formula & functional & remark & formation energy E$_f$ [eV per atom] \\
\hline
Y$_{0.75}$Zr$_{0.25}$O$_{1.625}$ glass & ML-r2SCAN+rVV10 & a learned potential made the glass & -3.77 \\
Si$_{0.68}$Mg$_{0.21}$Al$_{0.11}$O$_{1.735}$ glass & ML-r2SCAN+rVV10 & a learned potential made the glass & -2.99 \\